| Formula | Functional | Remark | Rigid work of separation [J/m^2] |
|---|---|---|---|
| Hf<sub>3</sub>Zn deposited on a-Al<sub>2</sub>O<sub>3</sub> | ML-r2SCAN meta-GGA | a learned potential made the glass | 3.00 |